TaB2(10-12) deposited on NdOCl(001) by ML-r²SCAN+rVV10 with HSE06 band edges (remark: this method failed a lab check; 4f levels left out) => n-type barrier height 1.57 eV
VTc(111) deposited on P2Se3(010) [P2_1/c] by ML-r²SCAN+rVV10 with HSE06 band edges (remark: this method failed a lab check) => n-type barrier height 1.35 eV
Mg(0001) deposited on Cu2MgSiSe4(010) by ML-r²SCAN+rVV10 with HSE06 band edges (remark: this method failed a lab check) => n-type barrier height 0.69 eV
R-3c Ti2O3(11-20) on Pnma LaAsTe(101) by ML-r²SCAN+rVV10 with HSE06 band edges (remark: this method failed a lab check) => n-type barrier height 0.14 eV
NbSi2(10-10) deposited on cubic ZrO2(110) by ML-r²SCAN+rVV10 with HSE06 band edges (remark: this method failed a lab check) => n-type barrier height 1.02 eV
ScPd3(100) deposited on CaMg2As2(0001) by ML-r²SCAN+rVV10 with HSE06 band edges (remark: this method failed a lab check) => n-type barrier height 0.90 eV
P21/m HfTe3(10-1) on Fd-3m MgIn2S4(100), fit 2 by ML-r²SCAN+rVV10 with HSE06 band edges (remark: this method failed a lab check) => n-type barrier height 0.30 eV
NiS(02-21) deposited on Bi2Te3(0001) by ML-r²SCAN+rVV10 with HSE06 band edges (remark: this method failed a lab check) => n-type barrier height -0.45 eV